Approximate values from a learned model for possibly hypothetical materials (not calculations):

H-doped Ag at 750 K by ML-r2SCAN -> free energy of segregation to grain boundaries 0.01 eV